formula & space group & case & theory & remark & result \\
\hline
sodium aluminum selenide NaAlSe2 & Cc, No. 9 & (13-3) facet & ML-r2SCAN+rVV10 & - & surface formation energy 0.55 J/m2 \\
two-layer SiH slab & - & - & ML-r2SCAN+rVV10 & this method failed a lab check & work of separation W_sep 0.155 J/m2 \\
cadmium lanthanum oxide CdLa2O4 & Pccn, No. 56 & - & ML-DFT-r2SCAN & - & static εr 19.3 \\
Y2BiO2 (101)/ZnF2 (110) & - & - & ML-r2SCAN+rVV10 & this method failed a lab check & W_sep 1.29 J/m2 \\
β-Fe4Se5 & - & - & ML-r2SCAN+rVV10 & without LO-TO splitting & maximum zone-center phonon frequency (no LO-TO splitting) 288 1/cm \\
Y2TeSe2 & Pnma & - & ML-DFT-HSE06 & - & estimated Eg 0.70 eV \\
BaLa2Se4 & P-1 & - & ML-DFT-r2SCAN & - & bulk modulus B0 43.0 GPa \\
Ba2OF & Imma, No. 74 & - & ML-DFT-r2SCAN & - & enthalpy of formation -2.88 eV per atom \\
Pu(HPO3)2 & P-3m1, No. 164 & neutral O monovacancy, O-rich regime & ML-r2SCAN+rVV10 & - & defect formation energy 4.30 eV \\
C10H13N3O3 & P21, No. 4 & - & ML-r2SCAN+rVV10, averaged at 300 K & - & ⟨mh*⟩ 9.0 mₑ \\
ScMo2SbO9 & C2/c, No. 15 & Sb-on-Sc antisite & ML-DD-RSH-CAM & further charges may be stable & acceptor ionization energy (0/−1) 4.28 eV \\
yttrium iridium copper silicide Y2Ir2CuSi3 & Amm2, No. 38 & - & ML-DFT-r2SCAN & - & estimated Eg 0.00 eV \\
Ba-Mg-Rh-Ni compound BaMgRhNi3 & Pmma, No. 51 & interchange of one Ni atom and one Mg atom, charge: 0 & ML-DFT-r2SCAN & - & formation energy of a close antisite pair 0.90 eV \\
monolayer PtSe2 on TiC(100) & - & - & ML-r2SCAN+rVV10 & - & unrelaxed W_sep 0.65 J/m2 \\
AlSb/InP1−xSbx (x = 0.125) heterojunction grown on InAs0.625P0.375(001) & - & - & ML-HSE06+SOC & this method failed a lab check & barrier height for holes going from the first layer to the second layer 0.45 eV \\
NbB in contact with diamond (111) & - & - & ML-r2SCAN with HSE06 band edges & this method failed a lab check & Schottky barrier height for electrons 4.26 eV \\
BiScSiO5 (010) & P21/c, No. 14 & from the bulk band edges & ML-DFT-HSE06 & - & ionisation energy 7.94 eV \\
amorphous 70.9Na2O–29.1ZrO2 (mol%) & - & - & ML-r2SCAN+rVV10 & a learned potential made the glass & mass per unit volume 3.31 g/cc \\
NaNb5BiH3N5 & Cm, No. 8 & - & ML-DFT-HSE06 & - & estimated Eg 0.00 eV \\
GaAs1−xSbx (x = 0.8125)/GaSb heterojunction grown on InP(001) & - & - & ML-HSE06+SOC & this method failed a lab check & barrier height for holes going from the first layer to the second layer -0.15 eV \\
titanium germanide TiGe & Pnma, No. 62 & - & ML-r2SCAN+rVV10 & - & estimated Eg 0.00 eV \\
amorphous 45.5Al2O3–19.8Sc2O3–34.7SiO2 (mol%) & - & - & ML-DFT-r2SCAN & a learned potential made the glass & E_form -3.22 eV per atom \\
C8H14O4 (111) & P21/c, No. 14 & from the bulk band edges & ML-DFT-HSE06 & - & ionisation energy 7.19 eV \\
PdCu on CdS(0001) & - & - & ML-DFT-r2SCAN & - & interface energy per unit area 0.68 J/m2 \\